Surrogate-model predictions

Crystal; Space group; Case; Functional; Remark; Result
β-SiC; -; Ga_{C}–P_{C} center; ML-estimated HSE06; -; pair binding energy for Ga_{C}⁺ + P_{C}⁺ ⇌ (Ga_{C}–P_{C})²⁺ (energy released on pairing) -0.18 eV
zincite (ZnO); -; Al_{Zn}–Mn_{i} center; ML-HSE06; -; pair binding energy for Al_{Zn}⁺ + Mn_{i}⁰ ⇌ (Al_{Zn}–Mn_{i})⁺ (energy released on pairing) 0.03 eV
SiO2; P3_221; diffusion of interstitial Sb, α-quartz, q=+1; surrogate r2SCAN; -; migration barrier 0.61 eV
MgO; Fm-3m; La_{Mg}–V_{Mg} center; ML-HSE06; -; pair binding energy for La_{Mg}⁺ + V_{Mg}⁻ ⇌ (La_{Mg}–V_{Mg})⁰ (energy released on pairing) 0.96 eV
GaSb; F-43m; V_{Ga}-mediated Si_{Ga} diffusion, zinc-blende, q=+2; ML-HSE06; -; migration barrier 2.05 eV
Cu2O; Pn-3m; Cl_{O}–Cl_{O} center; ML-estimated HSE06; -; pair binding energy for Cl_{O}⁻ + Cl_{O}⁺ ⇌ (Cl_{O}–Cl_{O})⁰ (energy released on pairing) 0.42 eV
zincblende ZnSe; F-43m; Sc_{Zn}–H_{i} center; estimated HSE06; shallow levels aren't counted; (2+/0) level relative to the valence band maximum 1.15 eV
ZrN; Fm-3m; V_{N}-mediated Nb_{N} diffusion, rock-salt; ML-predicted r2SCAN; -; migration barrier 4.27 eV
baddeleyite (ZrO2); -; Cl_{O}–Cu_{Zr} center; ML-estimated HSE06; -; pair binding energy for Cl_{O}⁺ + Cu_{Zr}⁻ ⇌ (Cl_{O}–Cu_{Zr})⁰ (energy released on pairing) 1.84 eV
anatase TiO2; I41/amd; La on Ti's site next to Zn on Ti's site; ML-predicted HSE06; shallow levels aren't counted; (+/0) level relative to the valence band maximum 0.94 eV
α-Al2O3; R-3c; Ca on Al's site next to Ta on Al's site; ML-HSE06; -; pair binding energy for Ca_{Al}⁻ + Ta_{Al}²⁻ ⇌ (Ca_{Al}–Ta_{Al})³⁻ (energy released on pairing) -0.38 eV
ZnGaInO4; P2/m; Zr_{Zn}–Fe_{i} center, modeled as an ordered alloy; ML-HSE06; shallow levels aren't counted; (5+/4+) level relative to the valence band maximum 0.3 eV
TiSrO3; I4/mcm; diffusion of interstitial Zr, tetragonal, q=+2; ML-HSE06; -; migration barrier 1.65 eV
monoclinic Ga2O3; -; Mo_{Ga}–F_{i} center; surrogate HSE06; shallow levels aren't counted; (2+/+) level's depth below the conduction band minimum 2.75 eV
HfSiO4; I4_1/amd; K_{Si}–P_{Si} center; surrogate HSE06; shallow levels aren't counted; (2+/+) level relative to the valence band maximum 1.11 eV
zincblende Si0.5Ge0.5; F-43m; Cu_{Ge}–Ni_{i} center, modeled as an ordered alloy; ML-predicted HSE06; shallow levels aren't counted; (−/2−) level relative to the valence band maximum 0.83 eV
BN; F-43m; V_{N}-mediated Se_{N} diffusion, zinc-blende, q=+2; surrogate HSE06; -; migration barrier 7.6 eV
wurtzite AlN; -; Ge_{Al}–K_{Al} center; surrogate HSE06; -; pair binding energy for Ge_{Al}⁻ + K_{Al}²⁻ ⇌ (Ge_{Al}–K_{Al})³⁻ (energy released on pairing) -0.34 eV
ordered Hf0.5Zr0.5O2; Pc; Sr_{Hf}–Zn_{Zr} center, modeled as an ordered alloy; ML-predicted HSE06; -; pair binding energy for Sr_{Hf}⁰ + Zn_{Zr}⁰ ⇌ (Sr_{Hf}–Zn_{Zr})⁰ (energy released on pairing) 1.41 eV
β-Si3N4; -; Mn_{Si}–Li_{i} center; ML-estimated HSE06; -; pair binding energy for Mn_{Si}⁻ + Li_{i}⁺ ⇌ (Mn_{Si}–Li_{i})⁰ (energy released on pairing) 1.1 eV
monoclinic HfO2; -; Se_{O}–C_{i} center; estimated HSE06; -; pair binding energy for Fermi level in the middle of the gap (energy released on pairing) 0.79 eV
C; Fd-3m; S on C's site next to interstitial Co; surrogate HSE06; -; pair binding energy for S_{C}²⁺ + Co_{i}⁺ ⇌ (S_{C}–Co_{i})³⁺ (energy released on pairing) -2.7 eV
molybdenite (MoS2); P6_3/mmc; Be_{Mo}–Cl_{S} center; ML-estimated HSE06; -; pair binding energy for neutral defects (energy released on pairing) 1.96 eV
wurtzite GaN; P63mc; Cu on Ga's site next to Si on Ga's site; estimated HSE06; shallow levels aren't counted; (0/−) level relative to the valence band maximum 1.35 eV